A fitted model's guesses for real and hypothetical materials (not calculations).

Calculations on interstitial Fe in RuP4 [P-1] (in the growth that favours it most) with ML-r²SCAN with HSE06 band edges (remark: further charges may be stable) yield an E_form (EF at midgap) of 2.77 eV. With an ML model of a dielectric-dependent hybrid + spin-orbit coupling, we obtain for the interface of β-Al0.5In0.25Ga1.25O3 with β-Al1.25In0.5Ga0.25O3 (substrate: β-Ga2O3(001)) (remark: this method failed a lab check) a VBO (β-Al0.5In0.25Ga1.25O3 − β-Al1.25In0.5Ga0.25O3) of 0.18 eV. With an ML model of a learned potential, we obtain for a-TaSiScON (17.2 at.% Ta, 14.8 at.% Si, 1.7 at.% Sc, 48.4 at.% O and 17.9 at.% N) a mass density (ρ) of 5.33 g/cm3. With ML-r²SCAN+rVV10, we obtain for Er2TiSe5 [Pbam] (remark: 4f levels left out) a predicted E_gap of 0.00 eV.